Estimates for ideal, clean interfaces

Formula, Method, Work of interfacial separation [J m-2]
F-43m GaAs(100) on I-42m Cu2CdGeSe4(001), ML-predicted r2SCAN+rVV10, 1.1
vanadium aluminum carbide (10-10)/copper germanium telluride (010), ML-predicted r2SCAN+rVV10, 1.1